Crystal & Functional & Remark & Result \\
\hline
Fm-3m CeO2(111) on P-3m1 HfS2(0001) & ML-r²SCAN+rVV10 with HSE06 band edges & - & VBO (CeO$_2$ relative to HfS$_2$) -0.14 eV \\
rhombohedral MoS$_2$(0001)/Bi$_2$Te$_2$Se(0001) stack & ML-r²SCAN+rVV10 with HSE06 band edges & - & VBO (MoS$_2$ relative to Bi$_2$Te$_2$Se) -0.27 eV \\
RbMnF$_3$(111)/KMgF$_3$(100) stack, coincidence cell 3 & ML-r²SCAN+rVV10 with HSE06 band edges & - & VBO (RbMnF$_3$ relative to KMgF$_3$) 3.01 eV \\
BP(110)/HfGeO$_4$(112) stack & ML-r²SCAN+rVV10 with HSE06 band edges & - & VBO (BP relative to HfGeO$_4$) 3.25 eV \\
F-43m ZnS(110) on R-3m Al4C3(0001) & ML-r²SCAN+rVV10 with HSE06 band edges & - & VBO (ZnS relative to Al$_4$C$_3$) -1.35 eV \\
R-3m GeSb2Te4(0001) on Fm-3m SrSe(100) & ML-r²SCAN+rVV10 with HSE06 band edges & - & VBO (GeSb$_2$Te$_4$ relative to SrSe) 0.52 eV \\
RbSmO$_2$(0001)/MgAl$_2$O$_4$(100) stack & ML-r²SCAN+rVV10 with HSE06 band edges & 4f levels left out & VBO (RbSmO$_2$ relative to MgAl$_2$O$_4$) 4.93 eV \\
ZnAl$_2$Se$_4$(100)/RbTbSe$_2$(0001) stack & ML-r²SCAN+rVV10 with HSE06 band edges & 4f levels left out & VBO (ZnAl$_2$Se$_4$ relative to RbTbSe$_2$) -2.71 eV \\
BaPbO$_3$(110)/rhombohedral Al$_2$O$_3$(0001) stack & ML-r²SCAN+rVV10 with HSE06 band edges & - & VBO (BaPbO$_3$ relative to Al$_2$O$_3$) 0.79 eV \\
Ge$_4$As$_2$Te$_7$(0001)/KErS$_2$(0001) stack & ML-r²SCAN+rVV10 with HSE06 band edges & 4f levels left out & VBO (Ge$_4$As$_2$Te$_7$ relative to KErS$_2$) 0.05 eV \\
SrF$_2$(111)/Si$_2$N$_2$O(100) stack & ML-r²SCAN+rVV10 with HSE06 band edges & - & VBO (SrF$_2$ relative to Si$_2$N$_2$O) -2.00 eV \\
ZnTe(100)/BaSnO$_3$(100) stack, coincidence cell 2 & ML-r²SCAN+rVV10 with HSE06 band edges & - & VBO (ZnTe relative to BaSnO$_3$) 2.28 eV \\
CaTiO$_3$(100)/CdTe(110) stack, coincidence cell 2 & ML-r²SCAN+rVV10 with HSE06 band edges & - & VBO (CaTiO$_3$ relative to CdTe) -2.66 eV \\
Pa-3 SrN2O6(110) on P-3m1 Ge2Sb2Te5(0001) & ML-r²SCAN+rVV10 with HSE06 band edges & - & VBO (SrN$_2$O$_6$ relative to Ge$_2$Sb$_2$Te$_5$) -4.57 eV \\
P21/c XeF4(11-1) on P42/mnm TiO2(100), fit 2 & ML-r²SCAN+rVV10 with HSE06 band edges & - & VBO (XeF$_4$ relative to TiO$_2$) -1.05 eV \\
SiGe(110)/SmSF(001) stack & ML-r²SCAN+rVV10 with HSE06 band edges & 4f levels left out & VBO (SiGe relative to SmSF) 2.22 eV \\
NaF(100)/InP(110) stack, coincidence cell 2 & ML-r²SCAN+rVV10 with HSE06 band edges & - & VBO (NaF relative to InP) -4.50 eV \\
SnF$_3$(100)/Bi$_2$MgO$_6$(110) stack & ML-r²SCAN+rVV10 with HSE06 band edges & - & VBO (SnF$_3$ relative to Bi$_2$MgO$_6$) 0.46 eV \\
I4/mmm Na2HgO2(001) on P4/nmm SrTiN2(001) & ML-r²SCAN+rVV10 with HSE06 band edges & - & VBO (Na$_2$HgO$_2$ relative to SrTiN$_2$) -1.80 eV \\
AlGa$_3$N$_4$(010) [wurtzite (11-20)]/rhombohedral Al$_2$O$_3$(0001) stack & ML-r²SCAN+rVV10 with HSE06 band edges & - & VBO (AlGa$_3$N$_4$ relative to Al$_2$O$_3$) 1.66 eV \\
Ba$_5$Ta$_4$O$_{15}$(0001)/WS$_2$(0001) stack & ML-r²SCAN+rVV10 with HSE06 band edges & - & VBO (Ba$_5$Ta$_4$O$_{15}$ relative to WS$_2$) -0.65 eV \\
SrBi$_2$Ta$_2$O$_9$(100)/Ag$_2$GeS$_3$(100) stack & ML-r²SCAN+rVV10 with HSE06 band edges & - & VBO (SrBi$_2$Ta$_2$O$_9$ relative to Ag$_2$GeS$_3$) -2.09 eV \\
ScPdSb(100)/orthorhombic BaTiO$_3$(100) stack & ML-r²SCAN+rVV10 with HSE06 band edges & - & VBO (ScPdSb relative to BaTiO$_3$) 3.63 eV \\
Ag$_3$PO$_4$(100)/KBr(100) stack & ML-r²SCAN+rVV10 with HSE06 band edges & - & VBO (Ag$_3$PO$_4$ relative to KBr) 1.17 eV \\
HgF$_2$(100)/Ba$_2$BiSbO$_6$(01$\bar{1}$2) stack, coincidence cell 3 & ML-r²SCAN+rVV10 with HSE06 band edges & - & VBO (HgF$_2$ relative to Ba$_2$BiSbO$_6$) -2.05 eV \\
CaMg$_2$Bi$_2$(0001)/Xe(110) stack & ML-r²SCAN+rVV10 with HSE06 band edges & - & VBO (CaMg$_2$Bi$_2$ relative to Xe) 4.89 eV \\
Lu$_2$WO$_6$(100)/RuSb$_2$(010) stack & ML-r²SCAN+rVV10 with HSE06 band edges & - & VBO (Lu$_2$WO$_6$ relative to RuSb$_2$) -3.30 eV \\
PtAs$_2$(110)/Ge(111) stack & ML-r²SCAN+rVV10 with HSE06 band edges & - & VBO (PtAs$_2$ relative to Ge) -0.51 eV \\
AlSb(100)/MgGeP$_2$(110) stack & ML-r²SCAN+rVV10 with HSE06 band edges & - & VBO (AlSb relative to MgGeP$_2$) 0.78 eV \\
BiTaO$_4$(110)/ZnSnF$_6$(11$\bar{2}$0) stack & ML-r²SCAN+rVV10 with HSE06 band edges & - & VBO (BiTaO$_4$ relative to ZnSnF$_6$) 2.68 eV \\
Ge(110)/Mg$_2$Si(111) stack & ML-r²SCAN+rVV10 with HSE06 band edges & - & VBO (Ge relative to Mg$_2$Si) 0.38 eV \\
ThSe$_2$(101)/CuBSe$_2$(110) stack & ML-r²SCAN+rVV10 with HSE06 band edges & - & VBO (ThSe$_2$ relative to CuBSe$_2$) -0.48 eV \\